A fitted model's guesses

LaIrAuCu (space group P-6m2) was studied in ML-r²SCAN, where its formation energy equals -0.50 eV per atom.
Li5Ca6Nd5Zr3O22 (space group P-1) was studied in ML-r²SCAN, where its bulk modulus equals 117 GPa.
Within ML-r²SCAN, Sc5Sn3 on InAlAs2(110) is found to have an interface energy of -0.56 J/m².
Within ML-r2SCAN+rVV10 with HSE06 band edges, NdHg(100) on a Ba5Sb4(100) substrate (remark: this method failed a lab check; 4f levels left out) is found to have an electron barrier of 0.15 eV.
Within ML-HSE06, Na3KNb4O12 (space group Im-3) (remark: without LO-TO splitting) is found to have a highest zone-center phonon of 873 cm⁻¹.
Within ML-r2SCAN with HSE06's shift, a-GeSiTe (atomic ratio Ge:Si:Te = 13:55:32) (remark: a learned potential made the glass; this method failed a lab check) is found to have a predicted Tauc gap of 0.87 eV.
Within ML-r2SCAN+rVV10, amorphous P10S65Se25 (remark: a learned potential made the glass) is found to have a Young's modulus of 10.6 GPa.
InAl2Sb3 (space group I422) was studied in ML-r2SCAN+D4, where its formation energy equals -0.14 eV per atom.
A nitrogen monovacancy in Ba4Ca2Zn3N6 (space group R3m) was studied in ML-DD-RSH-CAM (remark: further charges may be stable), where its transition level above valence band (+1/0) equals 1.72 eV.
DyAu2Al (space group Fm-3m) was studied in ML-r²SCAN, where its bulk modulus equals 112 GPa.
Within ML-r2SCAN with HSE06's shift, a-Al–Hf–Y–O (28.9 at.% Al, 7.3 at.% Hf, 2.3 at.% Y and 61.5 at.% O) (remark: a learned potential made the glass; this method failed a lab check) is found to have a predicted Tauc gap of 5.92 eV.
a-Ge–Ti–O–N (34.9 at.% Ge, 2.2 at.% Ti, 40.3 at.% O and 22.6 at.% N) was studied in ML-HSE06 (remark: a learned potential made the glass), where its predicted gap with tail states equals 3.26 eV.
(Ag,P)O_x-inserted amorphous SiO2/HfO2 (inserted cations: 75% Ag, 25% P) was studied in ML-r²SCAN (remark: a learned potential made the glass; this method failed a lab check; the HfO2 is largely crystalline), where its threshold shift equals -0.903 V.
Within ML-r²SCAN, Cu6SnSi (space group Pmm2) is found to have a formation energy of 0.01 eV per atom.
Within ML-r²SCAN, the (010) face of AsPO5 (space group P212121) is found to have an ionization energy of 9.52 eV.
a-GeS (atomic ratio Ge:S = 11:89) was studied in an ML model of a learned potential, where its density equals 2.13 g/cm³.
Within ML-r²SCAN, Cu2ZrPb (space group Fm-3m) is found to have a phonon-limited resistivity at 300 K of 28.7 μΩ cm.
Yttrium-site iridium in yttrium orthovanadate (space group I41/a) was studied in ML-HSE06 (remark: further charges may be stable), where its transition level above valence band (+1/0) equals 1.23 eV.
Mg(10-10)/1L-HfSe2 was studied in ML-r2SCAN+rVV10 with HSE06 band edges (remark: this method failed a lab check), where its electron barrier equals 0.16 eV.
Cu2AlC on InAlAs2(001) was studied in ML-r²SCAN, where its interface energy equals 0.78 J/m².
The (101) face of ZnSc2GeN4 (space group I-42m) (from the bulk band edges) was studied in ML-r²SCAN, where its ionization energy equals 4.57 eV.
Se10H9FTi4OS (space group P-1) was studied in ML-r2SCAN+rVV10, where its hole mass equals 2.18 m_e.
a-W–Zn–O (18.4 at.% W, 13.3 at.% Zn and 68.4 at.% O) was studied in ML-r²SCAN (remark: a learned potential made the glass), where its static dielectric constant equals 11.0.
Within ML-r2SCAN with HSE06 band edges, oxygen-site phosphorus in Ba3SrO4 (space group Cmmm) (remark: further charges may be stable) is found to have a transition level above valence band (0/-1) of 2.09 eV.